At the ML-r2SCAN+rVV10 level, the (010) surface of Ge2Te [Cmcm] shows a WF of 4.39 eV.